According to ML-DFT-r2SCAN, the (100) facet of HgNd₂S₄ (I-42d) (remark: 4f levels left out) has an ionization potential of 5.49 eV.
At the ML-r2SCAN+rVV10 level, the (100) facet of CoAsTe (P2₁3) shows an ionization potential of 5.00 eV.
According to ML-DFT-r2SCAN, the (110) facet of BEL (C2/c) has an ionization potential of 5.09 eV.
According to ML-DFT-r2SCAN, the (001) facet of Na₂LiMgBSe₄ (P2₁/c) has an ionization potential of 4.84 eV.